ML-r2SCAN+rVV10 gives hexagonal WN(10-10)/cubic ZnS(110) (remark: this method failed a lab check) a work of interfacial separation of 0.38 J/m^2.
ML-DD-RSH-CAM predicts that a Tb-for-Ba substitution (Tb_Ba) in BaGa2Ge2O8 (space group P2_1/c, #14) (remark: further charges may be stable; 4f levels left out) has a transition level ε(+/0) measured from the VBM of 6.40 eV.